* SrSb2O6 (P-31m), (10-10) surface, from the bulk band edges: ML-DFT-HSE06 valence band maximum below the vacuum level 8.18 eV
* Sc(OH)2Cl (No. 11): ML-r2SCAN and r2SCAN+rVV10 high-frequency dielectric constant 3.43
* Rh3ZnAl2 (No. 164), (12-34) face: ML-DFT-r2SCAN specific surface energy 2.32 J m⁻²
* NiV2Se4 (No. 164): ML-r2SCAN+rVV10 predicted electronic band gap 0.00 eV
* CaHfGeO5 (C2/c): ML-DFT-HSE06 predicted electronic band gap 5.70 eV
* CuPa6I11 (P6322): ML-r2SCAN+rVV10 effective mass (holes) 6.6 m0
* Ru3Se5 (No. 47): ML-r2SCAN+rVV10 heat of formation -0.31 eV per atom
* KCuHfTe3 (Cm): ML-r2SCAN+rVV10, without spin-orbit coupling, averaged at 300 K, over all directions avg. mh* 0.37 m0
* Ag(111)/corundum-type Ga2O3(0001) interface: ML-r2SCAN+rVV10 with HSE06 band edges ΦBn 1.97 eV
* Ba8AsP3Cl4 (R-3m): ML-r2SCAN+rVV10 effective mass (holes) 5.0 m0
* SrHfO3/PbSn0.5Zr0.5O3, coherently strained to (001)-oriented BaSnO3: an ML model of a dielectric-dependent hybrid+SOC (remark: this method failed a lab check) conduction band offset Ec(second layer) − Ec(first layer) -1.84 eV
* Ni5SiO7 (No. 12), neutral vacant O site (VO), O-rich chemical potentials: ML-DFT-r2SCAN defect formation energy 4.48 eV
* LiMgAlP2 (F-43m): ML-DFT-r2SCAN predicted electronic band gap 1.76 eV
* C12H14N2O2S4 (No. 14): ML-r2SCAN+rVV10 effective mass (holes) 6.1 m0
* K3Bi2PuS6 (No. 12): ML-DFT-HSE06 predicted electronic band gap 2.72 eV
* terbium metaborate (No. 5), (201) face, from the bulk band edges: ML-DFT-HSE06 (remark: 4f levels left out) valence band maximum below the vacuum level 8.52 eV
* Ga0.4375In0.5625As/Al0.4375In0.5625P, coherently strained to (110)-oriented Ge: ML-HSE06+SOC (remark: this method failed a lab check) conduction band offset Ec(second layer) − Ec(first layer) 0.49 eV
* ordered Hf0.875Zr0.125O2 (No. 216): ML-DFT-PBEsol (remark: without LO-TO splitting) highest phonon wavenumber at q = 0 (without LO–TO splitting) 720 1/cm
* Al2TeS2 (I41md): ML-r2SCAN+rVV10 isotopically pure average lattice thermal conductivity at 300 K (r2SCAN, BTE) 5.6 W/m-K
* Ni6CuGa (No. 123), (112) face: ML-RPBE ΔE_H (RPBE) -0.56 eV
* Cs2Zn2Si2O7 (Ama2): ML-DFT-r2SCAN shear modulus G 28.9 GPa
* Pb2GdTaO6 (No. 225): ML-DFT-HSE06 high-frequency dielectric constant 5.54
* CuGaS2 (I-42d), (001) surface, from the bulk band edges: ML-r2SCAN+rVV10 valence band maximum below the vacuum level 5.24 eV
* ZrSn(PO4)2 (No. 12): ML-r2SCAN+U shear modulus G 39.4 GPa
* Li2MgCu2Rh (No. 164): ML-DFT-r2SCAN K0 82 GPa
* Y3InSe6 (No. 146): ML-DFT-r2SCAN effective mass (holes) 1.03 m0
* Fm-3m Na2O(111) on R-3m MgSiN2(01-12): ML-r2SCAN+rVV10 with HSE06 band edges valence band offset Ev(film) − Ev(substrate) -0.29 eV
* YAgSe2 (No. 156), temperature: 300: ML-r2SCAN+rVV10 isotopically pure average lattice thermal conductivity at 300 K (r2SCAN, BTE) 0.87 W/m-K
* CoCr2O4(110) [Fd-3m]/AlInP2(100) [P-4m2] [zincblende (110)] heterointerface: ML-r2SCAN+rVV10 with HSE06 band edges valence band offset Ev(film) − Ev(substrate) -1.18 eV
* Al0.25In0.75As/In0.4375Al0.5625As0.875Sb0.125, coherently strained to (001)-oriented InP: ML-HSE06+SOC (remark: this method failed a lab check) valence band offset Ev(first layer) − Ev(second layer) 0.04 eV
* Ga0.6875In0.3125As/In0.3125Ga0.6875As0.5625P0.4375, coherently strained to (001)-oriented MgSe0.9375Te0.0625: ML-HSE06+SOC (remark: this method failed a lab check) conduction band offset Ec(second layer) − Ec(first layer) 0.25 eV
* SrGeSe3 (No. 14): ML-DFT-r2SCAN high-frequency dielectric constant 6.15